Estimates, from a fitted model

# ML-estimated band-gap energy [eV]
Ba1.5CaSr0.5P2 is 1.7
aluminum gallium oxide (Al₀.₃₅Ga₁.₆₅O₃) is 5.2
K₀.₉Rb₀.₁SO₄ is 6.5
K₂CdSb(SeH)Se₃ is 2.1
Ba2Ti2ZnSO6 is 2.7
P-43m NaTiCu3Te4 is 1.3
CsPbBr₂.₅₇Cl₀.₄₃ is 2.4
cobalt nickel oxide (Co₂.₇₉Ni₀.₂₁O₄) is 1.4